Machine-learning estimates

At the ML-r²SCAN+rVV10 level, the (010) surface of K2Zn2Ga7P9 (Imm2) shows an ionization potential (IP) of 3.79 eV.
At the ML-r2SCAN meta-GGA level, intermetallic Y₃Sc₇NiIr₅ (#12) shows a Drude plasma energy ħΩ_p of 2.39 eV.
According to ML-r²SCAN+rVV10 with HSE06 band edges, the Co (0001)–1L ZrS₃ interface (remark: this method failed a lab check) has an electron Schottky barrier of 0.16 eV.
At the ML-r2SCAN meta-GGA level, Ag3Fe on amorphous HfO2 (remark: a learned potential made the glass) shows an unrelaxed W_sep of 0.64 J/m².